Machine-learning estimates, not calculations

Calculations on R-3m TlSbTe2(10-14) on Pbcn AlTaO4(010) with ML-r2SCAN+rVV10 yield a work of interfacial separation of 0.6 J/m^2.
With ML-r2SCAN+rVV10, we obtain for DyH₂(111) on top of AuZn(110) a work of interfacial separation of 2.1 J/m^2.